Surrogate-model predictions

cubic gallium arsenide, Ti at the Ga position complexed with Zn at the Ga position (Ti_Ga–Zn_Ga) by estimated HSE06 => binding energy for Ti_Ga⁺¹ + Zn_Ga⁻¹ -> (Ti_Ga–Zn_Ga)⁰ (energy cost of separating the pair) 0.33 eV
α-quartz silica, Hf at the Si position complexed with N at an interstitial site (Hf_Si–N_i) by ML-estimated HSE06 => binding energy for n-type limit, EF = Ec (energy cost of separating the pair) 0.6 eV
wurtzite gallium nitride, Sn at the Ga position complexed with Mn at an interstitial site (Sn_Ga–Mn_i) by ML-HSE06 (remark: shallow levels aren't counted) => trap level Et − Ev (+4/+3) 0.04 eV
diamond cubic Si [Fd-3m], Se on Si's site next to interstitial H by surrogate HSE06 => binding energy for Se_Si⁰ + H_i⁺¹ -> (Se_Si–H_i)⁺¹ (energy cost of separating the pair) 1.77 eV
monoclinic hafnium oxide, Br at the O position complexed with Zr at the Hf position (Br_O–Zr_Hf) by ML-predicted HSE06 => binding energy for Br_O⁺¹ + Zr_Hf⁰ -> (Br_O–Zr_Hf)⁺¹ (energy cost of separating the pair) 0.06 eV
rutile GeO2 [P42/mnm], interstitial F next to interstitial Ni by ML-predicted HSE06 (remark: shallow levels aren't counted) => trap level Et − Ev (+2/+1) 0.26 eV
monoclinic ordered Hf0.5Zr0.5O2 [Pc], Fe at the Hf position complexed with Fe at the Hf position (Fe_Hf–Fe_Hf), ordered alloy by ML-predicted HSE06 => binding energy for EF = Ev + Eg/2 (energy cost of separating the pair) -0.01 eV
4H-SiC [P63mc], F on Si's site next to S on C's site by ML-estimated HSE06 (remark: shallow levels aren't counted) => trap level Et − Ev (-1/-2) 3.09 eV